In0.625Ga0.375As/InAs on InP(001) was studied in ML-HSE06 + spin-orbit coupling (remark: this method failed a lab check), where its hole barrier from the first layer into the second equals -0.11 eV.
the In₀.₈₁₂₅Ga₀.₁₈₇₅As/AlAs₀.₆₈₇₅Sb₀.₃₁₂₅ heterojunction, coherently strained to (001)-oriented InP was studied in ML-HSE06 + spin-orbit coupling (remark: this method failed a lab check), where its hole barrier from the first layer into the second equals 0.20 eV.
Within ML-HSE06 + spin-orbit coupling, the In₀.₇₅Ga₀.₂₅As₀.₈₇₅P₀.₁₂₅/In₀.₅Ga₀.₅As heterojunction, coherently strained to (001)-oriented InP (remark: this method failed a lab check) is found to have a hole barrier from the first layer into the second of 0.00 eV.
Within ML-HSE06 + spin-orbit coupling, the ZnO/Al₀.₁₂₅Ga₀.₈₇₅N heterojunction, coherently strained to (0001)-oriented Mg₀.₃₇₅Zn₀.₆₂₅O (remark: this method failed a lab check) is found to have a hole barrier from the first layer into the second of 0.12 eV.
Si0.875Ge0.125/Si on Ge(001) was studied in ML-HSE06 + spin-orbit coupling (remark: this method failed a lab check), where its hole barrier from the first layer into the second equals 0.06 eV.
Within ML-HSE06 + spin-orbit coupling, the In₀.₁₈₇₅Al₀.₀₆₂₅Ga₀.₇₅N/Al₀.₅₆₂₅Ga₀.₄₃₇₅N heterojunction, coherently strained to (0001)-oriented ZnO (remark: this method failed a lab check) is found to have a hole barrier from the first layer into the second of 0.36 eV.
Within ML-HSE06 + spin-orbit coupling, the ZnS₀.₃₇₅Se₀.₂₅Te₀.₃₇₅/Hg₀.₁₂₅Zn₀.₈₇₅S₀.₂₅Se₀.₇₅ heterojunction, coherently strained to (001)-oriented GaAs (remark: this method failed a lab check) is found to have a hole barrier from the first layer into the second of 0.50 eV.
the Al₀.₆₂₅Ga₀.₃₇₅As₀.₁₈₇₅P₀.₈₁₂₅/Al₀.₃₁₂₅Ga₀.₆₈₇₅As₀.₆₂₅P₀.₂₅Sb₀.₁₂₅ heterojunction, coherently strained to (110)-oriented GaAs₀.₇₅P₀.₂₅ was studied in ML-HSE06 + spin-orbit coupling (remark: this method failed a lab check), where its hole barrier from the first layer into the second equals -0.69 eV.
the Hg₀.₁₈₇₅Zn₀.₂₅Cd₀.₄₃₇₅Mg₀.₁₂₅Te/CdTe heterojunction, coherently strained to (001)-oriented Hg₀.₆₂₅Zn₀.₃₇₅Te was studied in ML-HSE06 + spin-orbit coupling (remark: this method failed a lab check), where its hole barrier from the first layer into the second equals -0.02 eV.
Within ML-HSE06 + spin-orbit coupling, the InP/Al₀.₆₂₅Ga₀.₃₇₅As heterojunction, coherently strained to (001)-oriented In₀.₄₃₇₅Ga₀.₅₆₂₅As (remark: this method failed a lab check) is found to have a hole barrier from the first layer into the second of -0.22 eV.
Al0.4375Ga0.5625As/In0.3125Al0.6875P on GaAs(001) was studied in ML-HSE06 + spin-orbit coupling (remark: this method failed a lab check), where its hole barrier from the first layer into the second equals 0.57 eV.
the In₀.₈₇₅Ga₀.₁₂₅As/Al₀.₅₆₂₅Ga₀.₄₃₇₅Sb heterojunction, coherently strained to (001)-oriented GaSb was studied in ML-HSE06 + spin-orbit coupling (remark: this method failed a lab check), where its hole barrier from the first layer into the second equals -0.31 eV.
the In₀.₁₈₇₅Ga₀.₈₁₂₅Sb/In₀.₆₂₅Ga₀.₃₇₅As₀.₈₁₂₅P₀.₁₈₇₅ heterojunction, coherently strained to (001)-oriented GaSb was studied in ML-HSE06 + spin-orbit coupling (remark: this method failed a lab check), where its hole barrier from the first layer into the second equals 0.53 eV.
Within ML-HSE06 + spin-orbit coupling, ZnSe0.9375Te0.0625/In0.0625Al0.9375P on GaAs(001) (remark: this method failed a lab check) is found to have a hole barrier from the first layer into the second of 0.05 eV.
the AlAs₀.₂₅P₀.₇₅/AlP heterojunction, coherently strained to (001)-oriented InAs was studied in ML-HSE06 + spin-orbit coupling (remark: this method failed a lab check), where its hole barrier from the first layer into the second equals 0.08 eV.
the In₀.₅₆₂₅Ga₀.₄₃₇₅P/Al₀.₁₂₅Ga₀.₈₇₅As heterojunction, coherently strained to (110)-oriented In₀.₆₂₅Ga₀.₃₇₅P was studied in ML-HSE06 + spin-orbit coupling (remark: this method failed a lab check), where its hole barrier from the first layer into the second equals -0.42 eV.
Within ML-HSE06 + spin-orbit coupling, Al0.3125Ga0.6875Sb/AlAs0.125Sb0.875 on InP(001) (remark: this method failed a lab check) is found to have a hole barrier from the first layer into the second of 0.43 eV.
the In₀.₅₆₂₅Al₀.₄₃₇₅As/In₀.₅Al₀.₅As heterojunction, coherently strained to (110)-oriented InAs was studied in ML-HSE06 + spin-orbit coupling (remark: this method failed a lab check), where its hole barrier from the first layer into the second equals 0.02 eV.
Within ML-HSE06 + spin-orbit coupling, In0.8125Ga0.1875P/InP on InAs(001) (remark: this method failed a lab check) is found to have a hole barrier from the first layer into the second of 0.09 eV.
Within ML-HSE06 + spin-orbit coupling, AlAs0.9375Sb0.0625/In0.3125Al0.625Ga0.0625As on GaAs(001) (remark: this method failed a lab check) is found to have a hole barrier from the first layer into the second of -0.18 eV.
In0.5Al0.0625Ga0.4375As/Hg0.3125Mg0.6875Se on CdS0.4375Se0.5625(110) was studied in ML-HSE06 + spin-orbit coupling (remark: this method failed a lab check), where its hole barrier from the first layer into the second equals 1.12 eV.
the Zn₀.₁₈₇₅Cd₀.₈₁₂₅Te/Cd₀.₈₇₅Mg₀.₁₂₅Se₀.₂₅Te₀.₇₅ heterojunction, coherently strained to (110)-oriented CdTe was studied in ML-HSE06 + spin-orbit coupling (remark: this method failed a lab check), where its hole barrier from the first layer into the second equals 0.17 eV.
Within ML-HSE06 + spin-orbit coupling, the In₀.₅Al₀.₅Sb/AlSb heterojunction, coherently strained to (001)-oriented MgS₀.₁₂₅Te₀.₈₇₅ (remark: this method failed a lab check) is found to have a hole barrier from the first layer into the second of 0.19 eV.
the Al₀.₃₇₅Ga₀.₆₂₅As/InAs₀.₃₇₅P₀.₆₂₅ heterojunction, coherently strained to (001)-oriented InP was studied in ML-HSE06 + spin-orbit coupling (remark: this method failed a lab check), where its hole barrier from the first layer into the second equals 0.17 eV.
the In₀.₉₃₇₅Ga₀.₀₆₂₅As₀.₉₃₇₅P₀.₀₆₂₅/InP heterojunction, coherently strained to (001)-oriented AlSb was studied in ML-HSE06 + spin-orbit coupling (remark: this method failed a lab check), where its hole barrier from the first layer into the second equals 0.23 eV.
In0.75Al0.25P/ZnSe0.9375Te0.0625 on GaAs(110) was studied in ML-HSE06 + spin-orbit coupling (remark: this method failed a lab check), where its hole barrier from the first layer into the second equals 0.33 eV.
Within ML-HSE06 + spin-orbit coupling, the AlAs₀.₇₅Sb₀.₂₅/InAs₀.₂₅P₀.₇₅ heterojunction, coherently strained to (001)-oriented In₀.₂₅Al₀.₇₅As (remark: this method failed a lab check) is found to have a hole barrier from the first layer into the second of 0.03 eV.
Within ML-HSE06 + spin-orbit coupling, the AlAs₀.₂₅P₀.₇₅/Al₀.₃₇₅Ga₀.₆₂₅As₀.₄₃₇₅P₀.₅₆₂₅ heterojunction, coherently strained to (001)-oriented GaAs (remark: this method failed a lab check) is found to have a hole barrier from the first layer into the second of -0.43 eV.
the Hg₀.₁₈₇₅Mg₀.₈₁₂₅S₀.₇₅Te₀.₂₅/InAs heterojunction, coherently strained to (001)-oriented GaSb was studied in ML-HSE06 + spin-orbit coupling (remark: this method failed a lab check), where its hole barrier from the first layer into the second equals -0.88 eV.
Within ML-HSE06 + spin-orbit coupling, the Al₀.₁₂₅Ga₀.₈₇₅As₀.₇₅Sb₀.₂₅/Hg₀.₁₂₅Zn₀.₈₇₅Se heterojunction, coherently strained to (001)-oriented ZnSe (remark: this method failed a lab check) is found to have a hole barrier from the first layer into the second of 1.04 eV.
the Si₀.₆₈₇₅Ge₀.₃₁₂₅/In₀.₀₆₂₅Al₀.₈₁₂₅Ga₀.₁₂₅As heterojunction, coherently strained to (110)-oriented Si₀.₉₃₇₅Ge₀.₀₆₂₅ was studied in ML-HSE06 + spin-orbit coupling (remark: this method failed a lab check), where its hole barrier from the first layer into the second equals 0.26 eV.
the In₀.₁₈₇₅Ga₀.₈₁₂₅As₀.₃₁₂₅Sb₀.₆₈₇₅/AlSb heterojunction, coherently strained to (001)-oriented Al₀.₀₆₂₅Ga₀.₉₃₇₅Sb was studied in ML-HSE06 + spin-orbit coupling (remark: this method failed a lab check), where its hole barrier from the first layer into the second equals 0.35 eV.